# Neural-network predictions for possibly hypothetical materials (not calculations)

bismuth selenide (0001) (R-3m)/titanium trisulfide (101) (P2_1/m) heterojunction; ML-r2SCAN+rVV10 with HSE06 band edges; valence band lineup (film measured from the substrate): -0.2 eV
SrCaZn2Sn2 [P1, #1]; ML-r²SCAN; E_form: -0.6 eV per atom
film of crystalline TcTiC2 on amorphous alumina; ML-r²SCAN (remark: a learned potential made the glass; this method failed a lab check); gate electrode EWF: 4.2 eV
RbZnP [P6_3/mmc, #194], (0001) slab; ML-r²SCAN; VBM depth below vacuum: 1.2 eV
amorphous Hf0.9N0.1O2.05/SiGe3 interface; ML-r2SCAN with hybrid band edges (remark: a learned potential made the glass; this method failed a lab check); ΔEc (insulator relative to the semiconductor): 2.2 eV
titanium oxybromide [Pmmn, #59], (001) slab; ML-r²SCAN; VBM depth below vacuum: 5.4 eV
amorphous W–Si alloy (75 at.% W and 25 at.% Si); ML-r²SCAN (remark: a learned potential made the glass); density: 15.8 g/cm3
AsTeO4Br [P2_1, #4], Te antisite on the Br site (Te_Br); ML-HSE (remark: further charges may be stable); acceptor level (0/-) above Ev: 2.3 eV